Estimated by a model fitted to DFT

## wurtzite AlN, Sr_{Al}-Mnᵢ
ML-estimated HSE06 hybrid DFT results
remark: shallow levels aren't counted
E(+/0) - E_VBM: 2.7 eV

## diamond (C), S_{C}-Clᵢ
ML-HSE06 hybrid DFT results
Eb (positive means attraction) for neutral pair from neutral constituents: 2.31 eV

## zinc-blende GaP (F-43m), Be on Ga's site next to O on P's site
ML-estimated HSE06 hybrid DFT results
remark: shallow levels aren't counted
E(0/2-) - E_VBM: 1.87 eV

## HfZrO₄ (No. 7), interstitial Si (Siᵢ) diffusion, ordered ferroelectric, neutral charge state
estimated r2SCAN meta-GGA results
migration barrier: 1.19 eV

## Y₂O₃ (No. 206), migration of the Cl_{O}–V_{O} pair, bixbyite, 1+ charge state
surrogate r2SCAN meta-GGA results
migration barrier: 2.51 eV

## monoclinic HfO2 (P21/c), C on Hf's site next to Ca on Hf's site
ML-estimated HSE06 hybrid DFT results
Eb (positive means attraction) for (C_{Hf}-Ca_{Hf}) (q = -2) from C_{Hf} (q = 0) + Ca_{Hf} (q = -2): 0.84 eV

## In₂O₃ (No. 206), interstitial H (Hᵢ) diffusion, bixbyite, 1- charge state
ML-predicted HSE06 hybrid DFT results
migration barrier: 1.35 eV

## ZrSiO₄ (No. 141), Fe_{Si}-Fe_{Si}
ML-HSE06 hybrid DFT results
remark: shallow levels aren't counted
E(0/-) - E_VBM: 1.7 eV

## YOF (No. 166), interstitial Au (Auᵢ) diffusion, rhombohedral, 3+ charge state
ML-estimated r2SCAN meta-GGA results
migration barrier: 2.06 eV

## wurtzite ZnO, Al_{Zn}-Znᵢ
ML-estimated HSE06 hybrid DFT results
Eb (positive means attraction) for neutral pair from neutral constituents: -0.68 eV

## 4H-SiC (No. 186), Ga_{C}-Si_{C}
ML-estimated HSE06 hybrid DFT results
remark: shallow levels aren't counted
E_CBM - E(+/0): 1.98 eV

## diamond cubic Si (Fd-3m), Se on Si's site next to interstitial K
ML-estimated HSE06 hybrid DFT results
Eb (positive means attraction) for neutral pair from neutral constituents: 0.56 eV

## zinc-blende SiGe, C_{Si}-Cd_{Si}, ordered alloy
ML-predicted HSE06 hybrid DFT results
remark: shallow levels aren't counted
E(-/2-) - E_VBM: 0.58 eV

## 2H-WS₂ (No. 194), Hf_{W}-Re_{W}
estimated HSE06 hybrid DFT results
Eb (positive means attraction) for EF at midgap: 1.03 eV

## BeO (No. 186), migration of the Zr_{Be}–V_{Be} pair, wurtzite, neutral charge state
ML-r2SCAN meta-GGA results
migration barrier: 2.47 eV

## InGaZnO₄ (No. 10), Sn_{Zn}-Crᵢ, ordered alloy
ML-predicted HSE06 hybrid DFT results
remark: shallow levels aren't counted
E(5+/4+) - E_VBM: 0.78 eV

## SiO2 (P3221), Lu migration by the interstitial mechanism, α-quartz, charge +3
estimated r2SCAN meta-GGA results
migration barrier: 0.66 eV

## monoclinic ZrO₂ (No. 14), Ga_{O}-Se_{O}
ML-predicted HSE06 hybrid DFT results
remark: shallow levels aren't counted
E(7+/5+) - E_VBM: 0.92 eV

## zinc-blende GaAs (F-43m), P on Ga's site next to Sc on Ga's site
ML-estimated HSE06 hybrid DFT results
Eb (positive means attraction) for (P_{Ga}-Sc_{Ga}) (q = 0) from P_{Ga} (q = 0) + Sc_{Ga} (q = 0): 0.22 eV

## α-quartz GeO₂ (No. 152), Ta_{Ge}-Beᵢ
surrogate HSE06 hybrid DFT results
Eb (positive means attraction) for neutral pair from neutral constituents: 0.67 eV

## HfSiO₄ (No. 141), Be_{Si}-La_{Hf}
ML-predicted HSE06 hybrid DFT results
remark: shallow levels aren't counted
E_CBM - E(-/2-): 5.18 eV

## monoclinic Ga₂O₃, Ge_{Ga}-W_{Ga}
surrogate HSE06 hybrid DFT results
remark: shallow levels aren't counted
E_CBM - E(4+/3+): 2.69 eV

## ZnS (F-43m), Br migration by the interstitial mechanism, zinc-blende, charge -1
ML-predicted r2SCAN meta-GGA results
migration barrier: 0.63 eV

## rutile SnO₂ (No. 136), Mg_{Sn}-N_{O}
ML-HSE06 hybrid DFT results
remark: shallow levels aren't counted
E_CBM - E(0/2-): 0.87 eV

## CaF2 (Fm-3m), Te on F's site next to interstitial H
ML-estimated HSE06 hybrid DFT results
Eb (positive means attraction) for (Te_{F}-Hᵢ) (q = +2) from Te_{F} (q = +1) + Hᵢ (q = +1): 0.52 eV

## Al₂O₃ (No. 167), migration of the Ni_{Al}–V_{Al} pair, corundum, 2- charge state
ML-predicted r2SCAN meta-GGA results
migration barrier: 2.68 eV

## sinoite (Si₂N₂O), Be_{Si}-Cl_{N}
ML-HSE06 hybrid DFT results
remark: shallow levels aren't counted
E(+/0) - E_VBM: 0.91 eV

## beta-Si₃N₄, C_{Si}-Zr_{Si}
estimated HSE06 hybrid DFT results
Eb (positive means attraction) for EF at the CBM: 0.48 eV

## zinc-blende GaSb (F-43m), P on Sb's site next to Zr on Ga's site
surrogate HSE06 hybrid DFT results
Eb (positive means attraction) for neutral pair from neutral constituents: 0.15 eV

## wurtzite GaN (No. 186), Sn_{Ga}-Fᵢ
surrogate HSE06 hybrid DFT results
Eb (positive means attraction) for EF at the CBM: 0.62 eV

## hexagonal BN, Cl_{N}-Nᵢ
ML-HSE06 hybrid DFT results
remark: shallow levels aren't counted
E(-/2-) - E_VBM: 5.28 eV

## zinc-blende AlAs (F-43m), Be on Al's site next to Mg on Al's site
ML-HSE06 hybrid DFT results
Eb (positive means attraction) for neutral pair from neutral constituents: -0.35 eV